Machine-learning estimates, not calculations

surrogate DFT-HSE06 run on ZnTe (F-43m), vanadium migration by the interstitial mechanism, zinc-blende, charge 0 finished: migration barrier = 1.04 eV
ML-estimated DFT-HSE06 run on zinc-blende CdTe, cadmium-vacancy-assisted migration of cadmium-site antimony, -2 charge state finished: migration barrier = 1.41 eV
ML-DFT-r2SCAN run on zinc-blende BAs, Taᵢ diffusion, +2 charge state finished: migration barrier = 2.62 eV
estimated DFT-r2SCAN run on In2O3 (Ia-3), He migration by the interstitial mechanism, bixbyite, charge +2 finished: migration barrier = 1.16 eV
surrogate DFT-r2SCAN run on InP (F-43m), Al migration by the interstitial mechanism, zinc-blende, charge +1 finished: migration barrier = 1.27 eV
ML-DFT-HSE06 run on fluorite-type CaF₂, Biᵢ diffusion, +1 charge state finished: migration barrier = 1.29 eV
ML-predicted DFT-HSE06 run on SiC (P63mc), I migration by the interstitial mechanism, 4H, charge 0 finished: migration barrier = 1.52 eV
estimated DFT-HSE06 run on α-quartz GeO₂, Feᵢ diffusion, neutral finished: migration barrier = 0.32 eV
ML-predicted DFT-r2SCAN run on diamond-cubic Si, Gaᵢ diffusion, neutral finished: migration barrier = 1.07 eV
surrogate DFT-HSE06 run on ZrO2 (P42/nmc), Ag migration by the interstitial mechanism, tetragonal, charge +1 finished: migration barrier = 1.61 eV
ML-DFT-r2SCAN run on wurtzite GaN, nitrogen-vacancy-assisted migration of nitrogen-site chlorine, +3 charge state finished: migration barrier = 3.93 eV
ML-DFT-r2SCAN run on zinc-blende AlAs, Pᵢ diffusion, +1 charge state finished: migration barrier = 0.87 eV
estimated DFT-r2SCAN run on zinc-blende ZnS, zinc-vacancy-assisted migration of zinc-site nickel, -3 charge state finished: migration barrier = 1.25 eV
estimated DFT-r2SCAN run on wurtzite BeO, Cuᵢ diffusion, +2 charge state finished: migration barrier = 0.94 eV
ML-predicted DFT-r2SCAN run on zinc-blende GaSb, Arᵢ diffusion, neutral finished: migration barrier = 0.89 eV
estimated DFT-HSE06 run on orthorhombic YF₃, Asᵢ diffusion, -1 charge state finished: migration barrier = 0.57 eV
surrogate DFT-HSE06 run on wurtzite AlN, nitrogen-vacancy-assisted migration of nitrogen-site selenium, +2 charge state finished: migration barrier = 4.89 eV
surrogate DFT-r2SCAN run on β-Si₃N₄, Sbᵢ diffusion, -1 charge state finished: migration barrier = 0.31 eV
estimated DFT-r2SCAN run on zinc-blende ZnSe, zinc-vacancy-assisted migration of zinc-site tin, neutral finished: migration barrier = 1.66 eV
surrogate DFT-HSE06 run on SiO2 (P3221), Sb migration by the interstitial mechanism, α-quartz, charge +5 finished: migration barrier = 1.41 eV
ML-DFT-r2SCAN run on Y2O3 (Ia-3), Pt migration by the interstitial mechanism, bixbyite, charge +4 finished: migration barrier = 1.8 eV
estimated DFT-HSE06 run on ZnO (P63mc), Sr migration by the vacancy mechanism, wurtzite, on Zn's site, paired with a vacancy of Zn, charge -2 finished: migration barrier = 1.51 eV
ML-DFT-r2SCAN run on rock-salt MgO, Pᵢ diffusion, +1 charge state finished: migration barrier = 1.46 eV
ML-DFT-r2SCAN run on zinc-blende GaAs, Wᵢ diffusion, +3 charge state finished: migration barrier = 1.77 eV
estimated DFT-r2SCAN run on β-Ga₂O₃, Ptᵢ diffusion, +1 charge state finished: migration barrier = 0.62 eV
ML-DFT-HSE06 run on C (Fd-3m), vanadium migration by the interstitial mechanism, diamond-cubic, charge +2 finished: migration barrier = 2.4 eV
surrogate DFT-HSE06 run on corundum Al₂O₃, oxygen-vacancy-assisted migration of oxygen-site silicon, -2 charge state finished: migration barrier = 5.12 eV
surrogate DFT-r2SCAN run on rhombohedral LiTaO₃, Inᵢ diffusion, +1 charge state finished: migration barrier = 1.2 eV
surrogate DFT-HSE06 run on monoclinic HfO₂, interstitial vanadium diffusion, +5 charge state finished: migration barrier = 2.2 eV
ML-predicted DFT-r2SCAN run on rutile SnO₂, Nᵢ diffusion, -1 charge state finished: migration barrier = 1.54 eV
ML-DFT-HSE06 run on rhombohedral YOF, Tiᵢ diffusion, +2 charge state finished: migration barrier = 1.91 eV